## β-Al0.5In0.25Ga1.25O3–β-(Al0.25Ga0.75)2O3 heterointerface on β-AlIn0.25Ga0.75O3(−201)
an ML model of a dielectric-dependent hybrid + SOC results
remark: this method failed a lab check
hole barrier from the first layer into the second: 0.19 eV

## TiS3 in P21/m, No. 11, arsenic incorporated on the sulfur sublattice
ML-r²SCAN+rVV10 with HSE06 band edges results
remark: further charges may be stable
transition level above valence band (0/-1): 0.55 eV

## interface between Li(110) and KCl(001)
ML-r²SCAN+rVV10 results
remark: this method failed a lab check
work of separation: 0.22 J/m²

## ordered Cd0.75Hg0.25S in Pmn21, No. 31, bismuth incorporated on the cadmium sublattice, in the growth that favours it most
ML-r²SCAN with HSE06 band edges results
remark: further charges may be stable
formation energy with Fermi level in mid gap: 0.35 eV

## R-3m CdCN2(01-12) on Pnma CuSbS2(001)
ML-r²SCAN+rVV10 with HSE06 band edges results
valence offset (film less substrate): -0.33 eV

## GeCrO4 in P2/m, No. 10, pair of Ge_Cr and Cr_Ge antisite defects, charge: 0
ML-r²SCAN results
energy to exchange two nearby atoms: 0.04 eV

## β-(Al0.75Ga0.25)2O3–β-Al1.25In0.25Ga0.5O3 heterointerface on β-In0.25Ga1.75O3(−201)
an ML model of a dielectric-dependent hybrid + SOC results
remark: this method failed a lab check
electron barrier from the first layer into the second: -0.38 eV

## VNi3/O-terminated diamond(001) interface
ML-r²SCAN results
interface energy: -2.44 J/m²